Rough figures, taken from calculations and perturbed at random

monoclinic HfO2, H_i defect next to Ca on the Hf sublattice by approximate HSE06 -> binding energy (attraction positive) for Ca_Hf(-2) + H_i(-1) → Ca_Hf–H_i(-3) -0.4 eV
4H-SiC, H interstitial next to an extra, interstitial H atom by approximate HSE06 -> reaction energy gain for H_i(-1) + H_i(+1) → H_i–H_i(0) 1.22 eV
alpha-GaN, Al on Ga's site next to Mg on Ga's site by approximate HSE06 -> binding energy associated with Al_Ga(0) + Mg_Ga(-1) → Al_Ga–Mg_Ga(-1) -0.33 eV
alpha-Al2O3 (space group R-3c), single Cu interstitial adjacent to the Ca_Al substitutional defect by approximate HSE06 -> binding energy of the +1 complex 1.47 eV
monoclinic ZrO2, vacancy of O next to interstitial H by approximate HSE06 -> complex binding energy for total charge -2 1 eV
beta-Ga2O3 (space group C2/m), Ca_Ga-V_O pair by approximate HSE06 -> binding energy (positive if they attract) (Ca_Ga(+1) + v_O(+2) → Ca_Ga–v_O(+3)) 0.27 eV